ML estimates for known or invented materials

| formula | space group | theory | bandgap (r2SCAN, SOC included) [eV] |
|---|---|---|---|
| CsNa<sub>2</sub>Cu<sub>3</sub>P<sub>2</sub> | R-3m, no. 166 | ML-r2SCAN + spin-orbit coupling | 0.6 |
| ZrH<sub>2</sub>Po | R3m, no. 160 | ML-r2SCAN + spin-orbit coupling | 0.1 |
| CaGaTaO<sub>5</sub> | C2/c, no. 15 | ML-r2SCAN + spin-orbit coupling | 4.1 |
| Cd<sub>2</sub>SO<sub>2</sub>F<sub>2</sub> | P2/c, no. 13 | ML-r2SCAN + spin-orbit coupling | 3.1 |
| KSc(CO<sub>3</sub>)<sub>2</sub> | I-42d, no. 122 | ML-r2SCAN + spin-orbit coupling | 4.5 |
| Sc<sub>3</sub>Ag<sub>2</sub>Ge<sub>3</sub>AuSe<sub>9</sub> | Ccc2, no. 37 | ML-r2SCAN + spin-orbit coupling | 0.9 |
| K<sub>2</sub>LiVSe<sub>4</sub> | Fddd, no. 70 | ML-r2SCAN + spin-orbit coupling | 1.3 |
| NaBiOSe | Pca21 | ML-r2SCAN + spin-orbit coupling | 0.8 |
| ordered Rb<sub>0.5</sub>K<sub>1.5</sub>ZnPb | Pm, no. 6 | ML-r2SCAN + spin-orbit coupling | 0.3 |
| SrAg<sub>6</sub>F<sub>8</sub> | R-3, no. 148 | ML-r2SCAN + spin-orbit coupling | 1.1 |
| C<sub>10</sub>H<sub>12</sub>IN<sub>5</sub>O<sub>3</sub> | P2<sub>1</sub>, no. 4 | ML-r2SCAN + spin-orbit coupling | 3.2 |
| C<sub>28</sub>H<sub>24</sub>N<sub>8</sub>O<sub>10</sub>Cu | P2<sub>1</sub>, no. 4 | ML-r2SCAN + spin-orbit coupling | 1.7 |
| ordered Ba<sub>0.45</sub>Sr<sub>0.15</sub>Ca<sub>0.4</sub>O | Cm, no. 8 | ML-r2SCAN + spin-orbit coupling | 2.9 |
| LiInGeTe<sub>4</sub> | I-4, no. 82 | ML-r2SCAN + spin-orbit coupling | 0.9 |
| CsK<sub>2</sub>Zn<sub>2</sub>H<sub>7</sub> | I4/mmm, no. 139 | ML-r2SCAN + spin-orbit coupling | 3.5 |
| C<sub>12</sub>F<sub>11</sub>Br<sub>2</sub>HgN<sub>3</sub>O<sub>2</sub> | P-1, no. 2 | ML-r2SCAN + spin-orbit coupling | 2.5 |